Output of a DFT surrogate for known or invented materials (not simulated directly):

ML-r²SCAN run on Yb2Ga3B4Rh4C3 (space group P3m1) finished: bulk modulus under hydrostatic loading = 172 GPa
ML-r2SCAN+U run on Ta2Cu2O7 (space group No. 2) finished: vibrational Helmholtz energy A_vib at 600 K = -52 meV/atom
ML-r2SCAN+rVV10 run on Sn4SeS2O (space group No. 6) finished: vibrational Helmholtz energy A_vib at 100 K = 23 meV/atom
ML-r2SCAN with spin–orbit coupling run on B32H16Cl2N8Pb (space group P-1) finished: k-linear spin-splitting coefficient of the valence band = 0.000 eV Å
ML-r²SCAN run on Sc2NP (space group No. 194) finished: interband ε_2 at 2 eV = 9
ML-r²SCAN run on RuPtS4 (space group No. 113) finished: energy advantage of parallel spin alignment over the best alternative arrangement = -18 meV per magnetic atom
ML-r2SCAN+rVV10 run on Bi2IrNbHf4 (space group No. 140) finished: estimated band gap including spin-orbit coupling = 0.0 eV
ML-r²SCAN run on Ba3B3AsAtO12 (space group No. 4) finished: electron m* (∥ c) = 5 mₑ